Estimates for ideal, clean interfaces

Compound; Functional; Remark; Result
cubic Ir (111) deposited on hexagonal SrPd5 (11-21); ML-predicted r2SCAN+rVV10; -; work of separation (WoS) 3.6 J/m2
orthorhombic ScSi (010) deposited on cubic Pd (111); ML-predicted r2SCAN+rVV10; -; work of separation (WoS) 3.9 J/m2
F-43m TiPtGe(110) on P-4m2 AlInP2(100) [zincblende (110)]; ML-predicted r2SCAN+rVV10; -; work of separation (WoS) 2.6 J/m2
cubic Ca (110) deposited on tetragonal Ni3P (110); ML-predicted r2SCAN+rVV10; -; work of separation (WoS) 2.3 J/m2
cubic Na (100) deposited on rhombohedral B13C2 (0001); ML-predicted r2SCAN+rVV10; -; work of separation (WoS) 1.6 J/m2
Zn(0001) on HfO2(001) (tetragonal zirconia structure); ML-predicted r2SCAN+rVV10; this method failed a lab check: a work of adhesion's change between two substrates; interfacial cleavage energy 0.5 J/m2
cubic Th (111) deposited on cubic SmRh (110); ML-predicted r2SCAN+rVV10; -; work of separation (WoS) 2.7 J/m2
cubic ZrMo2 (110) deposited on cubic Sc3InN (110); ML-predicted r2SCAN+rVV10; -; work of separation (WoS) 3.1 J/m2
cubic Cu3NbSe4 (100) deposited on rhombohedral NaInS2 (10-14); ML-predicted r2SCAN+rVV10; -; work of separation (WoS) 0.8 J/m2
hexagonal YB2 (10-11) deposited on cubic Si (110); ML-predicted r2SCAN+rVV10; this method failed a lab check: work of separation; work of separation (WoS) 2.8 J/m2
Pnma ThS2(011) on I-42d CuBSe2(110); ML-predicted r2SCAN+rVV10; -; work of separation (WoS) 0.7 J/m2
cubic ZnTe (100) deposited on tetragonal Ba3In2O6 (001); ML-predicted r2SCAN+rVV10; -; work of separation (WoS) 0.9 J/m2
cubic PdAs2 (111) deposited on hexagonal TiB2 (10-11); ML-predicted r2SCAN+rVV10; -; work of separation (WoS) 2.5 J/m2
Sr (001) bonded to TaN-ended TaN (11−21) (ε-TaN type); ML-predicted r2SCAN+rVV10; this method has passed no lab check, and failed one on pairs that react; interfacial cleavage energy 1.9 J/m2
cubic Si (110) deposited on tetragonal AlInP2 (100) [zincblende (110)]; ML-predicted r2SCAN+rVV10; -; work of separation (WoS) 2.5 J/m2
cubic RhSi (110) deposited on orthorhombic Ta5B6 (010); ML-predicted r2SCAN+rVV10; -; work of separation (WoS) 3.9 J/m2
Fd-3m HfMo2(111) on P42/mnm MgF2(101); ML-predicted r2SCAN+rVV10; this method failed a lab check: work of separation; work of separation (WoS) 1.2 J/m2
monoclinic CoGe (110) deposited on cubic CaSe (100); ML-predicted r2SCAN+rVV10; this method failed a lab check: work of separation; work of separation (WoS) 0.8 J/m2
CoAl (110) bonded to TiO2 (001) (brookite type); ML-predicted r2SCAN+rVV10; this method failed a lab check: a work of adhesion's change between two substrates; interfacial cleavage energy 1.5 J/m2
Fm-3m Al(100) on Fm-3m KF(100); ML-predicted r2SCAN+rVV10; this method failed a lab check: work of separation; work of separation (WoS) 0.4 J/m2
cubic TaC (100) deposited on cubic ScAs (100); ML-predicted r2SCAN+rVV10; -; work of separation (WoS) 1.1 J/m2
cubic TiCoSb (110) deposited on hexagonal SrCuAs (10-10); ML-predicted r2SCAN+rVV10; -; work of separation (WoS) 1.5 J/m2
monoclinic TaS3 (10-1) deposited on tetragonal CaMoO4 (112); ML-predicted r2SCAN+rVV10; this method failed a lab check: work of separation; work of separation (WoS) 0.3 J/m2
Fm-3m Pd(110) on P-4m2 AlInAs2(100) [zincblende (110)]; ML-predicted r2SCAN+rVV10; this method failed a lab check: work of separation; work of separation (WoS) 3.1 J/m2